ML estimates (not simulated directly).

formula & symmetry & case & theory & remark & result \\
\hline
Ni3Pd5Se & Amm2 & - & ML-DFT (r2SCAN) & - & shear modulus 42.7 GPa \\
Fm-3m Co2MnGa(111) on P63/mmc Hf2AlN(0001) & - & - & ML-r²SCAN+rVV10 & this method failed a lab check & work of separation 4.96 J/m² \\
Zn$_2$P$_2$S$_6$(010) slab & C2/m & from the bulk band edges & ML-hybrid DFT (HSE06) & - & ionization energy 6.63 eV \\
AgZn$_6$In intermetallic & Pmm2 & - & ML-DFT (r2SCAN) & - & plasma frequency 7.67 eV \\
Cs2NaAlCl6 & Fm-3m & - & ML-r²SCAN+rVV10 & - & hole mass 2.48 m_e \\
Mg8Al14In & P6/mmm & - & ML-DFT (r2SCAN) & - & phonon-limited resistivity at 300 K 13.9 μΩ cm \\
Ce(001) on a Sr-ended SrHfO$_3$(101) substrate & - & - & ML-r²SCAN+rVV10 & this method failed a lab check & work of separation 1.27 J/m² \\
Cu$_2$Ge$_3$Ir$_3$Au$_4$ & F$\bar{4}$3m & - & ML-hybrid DFT (HSE06) & - & predicted band gap 0.00 eV \\
orthorhombic NiSb$_2$(010)/tetragonal AlGaAs$_2$(112) [zincblende (110)] junction, fit 3 & - & - & ML-r²SCAN+rVV10 & this method failed a lab check & work of separation 0.88 J/m² \\
Rh$_2$Ge deposited on Ge(110) & - & - & ML-r²SCAN with HSE06 band edges & this method failed a lab check & electron barrier 0.59 eV \\
Ga$_{0.875}$In$_{0.125}$As–In$_{0.0625}$Al$_{0.75}$Ga$_{0.1875}$As$_{0.8125}$P$_{0.1875}$ heterointerface, (001) orientation, at the in-plane lattice constant of In$_{0.4375}$Al$_{0.5625}$P & - & - & ML-HSE06 with spin–orbit coupling & this method failed a lab check & electron barrier from the first layer into the second 0.30 eV \\
TaNi$_2$ deposited on α-Ga$_2$O$_3$(0001) & - & - & ML-r²SCAN with HSE06 band edges & this method failed a lab check & electron barrier 0.41 eV \\
amorphous Si24Te33Se43 & - & - & ML-DFT (r2SCAN) & a learned potential made the glass & static dielectric constant 9.0 \\
La3AuGeS7 & P63 & - & ML-hybrid DFT (HSE06) & - & predicted band gap 2.64 eV \\
Nb$_3$Sb$_2$Te$_5$ & I$\bar{4}$3m & substitutional F impurity at the Te site (FTe) & ML-r²SCAN with HSE06 band edges & further charges may be stable & transition level above valence band (+1/0) 0.73 eV \\
amorphous Si69B31 oxynitride with 20% N & - & - & ML-r²SCAN+rVV10 & a learned potential made the glass & formation energy -2.40 eV/atom \\
a-Ge–As–Se (24 at.% Ge, 11 at.% As and 65 at.% Se) & - & - & ML-r²SCAN with HSE06's shift & a learned potential made the glass; this method failed a lab check & predicted Tauc gap 1.67 eV \\
RbU(BO$_3$)$_2$ & R$\bar{3}$ & - & ML-hybrid DFT (HSE06) & - & predicted band gap 3.97 eV \\
CdSe (cadmium selenide) & P6$_3$mc & (21$\bar{3}$0) surface plane & ML-DFT (r2SCAN) & - & ionization energy 5.96 eV \\
monolayer WSSe (S side down) on Sb(0001) & - & - & ML-r²SCAN+rVV10 & - & unrelaxed work of separation 0.25 J/m² \\
HoAgS2 & P-421m & - & ML-r²SCAN and r²SCAN+rVV10 & - & static dielectric constant 15.7 \\
Si$_3$P$_3$Se$_8$ & Cc & - & ML-DFT (r2SCAN) & - & predicted band gap 1.84 eV \\
C$_{12}$H$_{18}$N$_4$O$_6$U & P$\bar{1}$ & - & ML-r²SCAN+rVV10 & - & hole mass 11.5 m_e \\
Pn-3m Ag2O(110) on R-3c AlF3(10-14) & - & - & ML-r²SCAN+rVV10 with HSE06 band edges & - & valence offset (film less substrate) 5.93 eV \\